Estimated by a model fitted to DFT

| Compound | Symmetry | Case | Method | Remark | Result |
|---|---|---|---|---|---|
| monoclinic HfO2 | P21/c | Cd occupying one Hf site as a nearest neighbour of substitutional Ca on the Hf site | surrogate HSE06 | - | binding energy when E_F lies at mid-gap -0.71 eV |
| monoclinic ZrO2 | P21/c | C_O-Be_i pair | ML-predicted HSE06 | shallow levels aren't counted | transition level below conduction band (0/-2) 0.14 eV |
| α-quartz SiO2 | - | 1NN complex of an empty Si lattice site with substitutional Al on the Si site | estimated HSE06 | shallow levels aren't counted | transition level above valence band (-3/-4) 6.11 eV |
| wurtzite ZnO | P63mc | complex of Cu at a Zn site and O on the Zn site | ML-predicted HSE06 | - | binding energy with the Fermi level at the conduction band's bottom 0.56 eV |
| alpha-quartz GeO2 | P3121 | C_O-Mg_Ge complex | ML-HSE06 | - | Fermi-level-dependent binding energy at mid-gap 3.96 eV |
| theta-Al2O3 | - | Cd on Al's site next to interstitial H | surrogate HSE06 | - | complex binding energy, Cd_Al(-1) + H_i(-1) → Cd_Al–H_i(-2) -0.29 eV |
| In0.5Ga0.5As, with In and Ga in alternate (001) planes (the real alloy is mostly random) | - | Sn on In's site next to Ta on Ga's site | ML-predicted HSE06 | shallow levels aren't counted | depth of the +2/+1 level below the CBM 0.28 eV |
| c-In2O3 | - | Mo on In's site next to Mo on In's site | ML-predicted HSE06 | shallow levels aren't counted | ε(+5/+4) above the valence band maximum 0.84 eV |
| rock-salt MgO | - | 1NN complex of substitutional Ga on the Mg site with the Fe_Mg substitutional defect | ML-HSE06 | - | binding energy (positive if they attract) (Fe_Mg(-1) + Ga_Mg(-1) → Fe_Mg–Ga_Mg(-2)) 0.01 eV |
| cadmium telluride | - | vanadium in an interstitial position complexed with Cl incorporated on the Te sublattice | ML-HSE06 | - | binding energy E$_b$ ((Cl$_{\mathrm{Te}}$–vanadium$_{\mathrm{i}}$) (q = +2) from Cl$_{\mathrm{Te}}$ (q = +1) + vanadium$_{\mathrm{i}}$ (q = +1), energy released on pairing) 0 eV |
| cubic diamond (C) | - | Cl on C's site next to interstitial Ni | ML-predicted HSE06 | shallow levels aren't counted | energy of the -1/-2 transition above the valence band top 4.97 eV |
| 2H-MoS2 | - | P on the S sublattice immediately neighbouring the Al_Mo substitutional defect | ML-predicted HSE06 | - | reaction energy gain for Al_Mo(-1) + P_S(-1) + 2 h⁺ → Al_Mo–P_S(0) 0.5 eV |